Surrogate-model predictions for known or invented materials (not calculations):

According to ML-r²SCAN with HSE06's shift, melt-quenched amorphous S0.91Zn0.09 (remark: a learned potential made the glass; this method failed a lab check) has an estimated Tauc gap of 2.30 eV.

According to ML-r²SCAN with HSE06's shift, melt-quenched amorphous S0.62Te0.2Si0.18 (remark: a learned potential made the glass; this method failed a lab check) has an estimated Tauc gap of 1.26 eV.

At the ML-r²SCAN with HSE06's shift level, amorphous Al43Si37B20 oxynitride with 51% N (remark: a learned potential made the glass; this method failed a lab check) shows an estimated Tauc gap of 4.98 eV.

At the ML-r²SCAN with HSE06's shift level, melt-quenched amorphous As0.61Te0.22Ge0.12Al0.05 (remark: a learned potential made the glass; this method failed a lab check) shows an estimated Tauc gap of 0.73 eV.

According to ML-r²SCAN with HSE06's shift, melt-quenched amorphous Se-Sn (25 at.% Sn, balance Se) (remark: a learned potential made the glass; this method failed a lab check) has an estimated Tauc gap of 1.20 eV.

At the ML-r²SCAN with HSE06's shift level, amorphous Si44Na25B19P12 oxide (remark: a learned potential made the glass; this method failed a lab check) shows an estimated Tauc gap of 6.80 eV.

According to ML-r²SCAN with HSE06's shift, melt-quenched amorphous Al0.5W0.3In0.2O1.95 (remark: a learned potential made the glass; this method failed a lab check) has an estimated Tauc gap of 4.28 eV.

According to ML-r²SCAN with HSE06's shift, melt-quenched amorphous Te0.45Se0.35Sb0.2 (remark: a learned potential made the glass; this method failed a lab check) has an estimated Tauc gap of 0.71 eV.